crystal, symmetry, method, effective mass of a hole (m*h) [m_0]
CsLiBaI4, P21/m, ML-r2SCAN+rVV10, 1.19
CdCaTi2N4, "P-4m2, no. 115", ML-r2SCAN, 0.97
C7H12O6, "P21, no. 4", ML-r2SCAN+rVV10, 8.5
AgNbO(TeO3)2, Cmcm, ML-r2SCAN+rVV10, 6.5